Estimated by a model fitted to DFT

Fm-3m HfN(100) on P-3m1 Sm2O2Se(01-11)
functional: surrogate r2SCAN+rVV10
remark: this method failed a lab check: work of separation
work of separation: 1.7 J/m^2

Fd-3m TiW(110) [bcc (110)] on Fm-3m ErSb(100)
functional: surrogate r2SCAN+rVV10
work of separation: 2.5 J/m^2

P-6m2 WN(10-10) on P3221 SiO2(10-10)
functional: surrogate r2SCAN+rVV10
remark: this method failed a lab check: work of separation
work of separation: 1.36 J/m^2

TiH2 (112) [I4/mmm] on a Li (100) [Im-3m] substrate
functional: surrogate r2SCAN+rVV10
work of separation: 1.31 J/m^2

TaMoN (001) [P4/nmm] on a V2C (010) [Pbcn] substrate
functional: surrogate r2SCAN+rVV10
work of separation: 2.98 J/m^2

Cu (111) [Fm-3m] on a Lu2Si2O7 (110) [C2/m] substrate
functional: surrogate r2SCAN+rVV10
remark: this method failed a lab check: work of separation
work of separation: 0.87 J/m^2

Nb4N5 (100) [I4/m] on a CaMg2N2 (0001) [P-3m1] substrate
functional: surrogate r2SCAN+rVV10
remark: this method failed a lab check: work of separation
work of separation: 1.39 J/m^2

LaTe (100) [Fm-3m] on a Nb (110) [Im-3m] substrate
functional: surrogate r2SCAN+rVV10
work of separation: 1.84 J/m^2

P63/m Nb3Se4(11-20) on P63/mmc Be(0001)
functional: surrogate r2SCAN+rVV10
work of separation: 0.81 J/m^2

ScAl3 (111) [Pm-3m] on an AcOCl (001) [P4/nmm] substrate
functional: surrogate r2SCAN+rVV10
remark: this method failed a lab check: work of separation
work of separation: 0.33 J/m^2

Pnma Ni3B(001) on Cmcm Nb2B3(010)
functional: surrogate r2SCAN+rVV10
work of separation: 5.12 J/m^2

IrF3 (10-14) [R-3c] on a SiO2 (100) [I-42d] substrate
functional: surrogate r2SCAN+rVV10
work of separation: 3.41 J/m^2